Machine-learning estimates, not calculations

* Cr(110) (Im-3m)/XeF4(10-2) (P21/c) interface: ML-r²SCAN+rVV10 (remark: this method failed a lab check: work of separation) separation work 8.1 J/m²
* Nb5Te4(100) (I4/m)/Ca4Bi2O(001) (I4/mmm) interface: ML-r²SCAN+rVV10 (remark: this method failed a lab check: work of separation) separation work 0.2 J/m²
* ZrSi2(001) (Cmcm)/Pd4S(110) (P-421c) interface: ML-r²SCAN+rVV10 separation work 4.1 J/m²
* P6/mmm NbAu2(10-11) on I4/mcm Mo5Si3(101): ML-r²SCAN+rVV10 separation work 3.5 J/m²
* Pd(100) (Fm-3m)/LiAlGe(110) (F-43m) interface: ML-r²SCAN+rVV10 (remark: this method failed a lab check: work of separation) separation work 3.6 J/m²
* TiAl(101) deposited on SrMoO3(110): ML-r²SCAN+rVV10 (remark: this method has passed no lab check, and failed one on pairs that react) ideal work of separation (W_sep) 2.8 J/m²
* SrMg(110) (Pm-3m)/ZrTe(10-11) (P-6m2) interface: ML-r²SCAN+rVV10 separation work 1.5 J/m²
* ScAlN2(010) (Pmc21) [wurtzite (10-10)]/KBr(100) (Fm-3m) interface: ML-r²SCAN+rVV10 separation work 0.6 J/m²
* P3221 SiO2(10-10) on R3c BiAlO3(11-20): ML-r²SCAN+rVV10 separation work 3.1 J/m²
* Ni(100) (Fm-3m)/PtSi(011) (Pnma) interface: ML-r²SCAN+rVV10 separation work 3.5 J/m²
* MoSi2(001) (I4/mmm)/Sc3InN(100) (Pm-3m) interface: ML-r²SCAN+rVV10 separation work 3.7 J/m²
* Ca2Sn(100) (Pnma)/B(01-12) (R-3m) interface: ML-r²SCAN+rVV10 separation work 2.3 J/m²
* PtSb(10-10) (P63/mmc)/CuS2(110) (Pa-3) interface: ML-r²SCAN+rVV10 separation work 0.8 J/m²
* Zr2InN(0001) (P63/mmc)/ZrNi3(0001) (P63/mmc) interface: ML-r²SCAN+rVV10 separation work 4.3 J/m²
* I-42d CuAlTe2(110) on I4mm Pb2ZrTiO6(100) [perovskite (110)]: ML-r²SCAN+rVV10 separation work 0.9 J/m²
* P63/mmc Hf(0001) on P63mc CdS(0001)A: ML-r²SCAN+rVV10 (remark: this method failed a lab check: work of separation) separation work 2.8 J/m²
* Pd(001) on CaTiO3(100) (orthorhombic perovskite structure): ML-r²SCAN+rVV10 (remark: this method failed a lab check: a work of adhesion's change between two substrates) ideal work of separation (W_sep) 1.1 J/m²
* K2PtS2(001) (Immm)/NaCl(100) (Fm-3m) interface: ML-r²SCAN+rVV10 separation work 0.3 J/m²
* C2/m NbAs2(001) on Pnnm FeSe2(010): ML-r²SCAN+rVV10 (remark: this method failed a lab check: work of separation) separation work 2.2 J/m²
* Ta2C(0001) (P-3m1)/MoSi2(101) (I4/mmm) interface: ML-r²SCAN+rVV10 separation work 4.7 J/m²
* W(111) (Im-3m)/ZnS(110) (F-43m) interface: ML-r²SCAN+rVV10 (remark: this method failed a lab check: work of separation) separation work 2.1 J/m²
* Pt(001) on O-ended PtCoO2(01−11) (delafossite structure): ML-r²SCAN+rVV10 (remark: this method has passed no lab check, and failed one on pairs that react) ideal work of separation (W_sep) 2.3 J/m²
* NbC(100) (Fm-3m)/TiSi2(111) (Fddd) interface: ML-r²SCAN+rVV10 separation work 1.5 J/m²
* Fm-3m Au(100) on Pm-3m TbHg(100): ML-r²SCAN+rVV10 separation work 3.3 J/m²
* HfSi2(010) (Cmcm)/LuS(100) (Fm-3m) interface: ML-r²SCAN+rVV10 separation work 3.2 J/m²
* Fd-3m HfMo2(110) on P63/mmc Ti2AlC(0001): ML-r²SCAN+rVV10 separation work 4.1 J/m²
* Pm-3m RuAl(111) on R-3m PdCoO2(01-15): ML-r²SCAN+rVV10 separation work 3.7 J/m²
* RbO(013) (Immm)/LiH(100) (Fm-3m) interface: ML-r²SCAN+rVV10 separation work 0.2 J/m²
* ZrTe2(0001) (P-3m1)/InGaO3(0001) (P63/mmc) interface: ML-r²SCAN+rVV10 (remark: this method failed a lab check: work of separation) separation work 0.3 J/m²
* ZnCr2O4(100) (Fd-3m)/FeAs2(101) (Pnnm) interface: ML-r²SCAN+rVV10 separation work 1.7 J/m²
* Mo5Si3(110) (I4/mcm)/TiO2(101) (P42/mnm) interface: ML-r²SCAN+rVV10 (remark: this method failed a lab check: work of separation) separation work 1.9 J/m²
* NdSe(100) (Fm-3m)/Co(111) (Fm-3m) interface: ML-r²SCAN+rVV10 separation work 2.2 J/m²